Estimates, from a fitted model

Columns: ML-estimated formation enthalpy [eV atom⁻¹]; ML-estimated Debye temperature [kelvins]
HoLaSe3 [Pnma] = -2.2 230
MgP2 = -0.53 410
Ba2W2CdC2O12 = -2.2 300
Cs2NaLaF4.2Cl1.8 [Fm-3m] = -3.3 220
potassium calcium ytterbium fluoride (KCa₂YbF₈) = -4.1 380
cesium rhenium bromide (Cs₂ReBr₆) = -1.3 110
Mn-Sn compound Mn₃Sn₅ = -0.08 260
PF4 = -2.5 190
Cl₆Rb₂S = -1.2 180
Gd-Zn-Os-Pt compound GdZn₂OsPt₃ = -0.61 230
Co-Rh-In compound Co₂RhIn = -0.12 290
EuPt = -1.0 170
Sc2Cu3As2 = -0.76 350
TaTi2O6 = -3.2 600
RbC3S5 = -0.16 190
Ta-Pt compound Ta₂.₉₂Pt₁₀.₀₈ = -0.62 260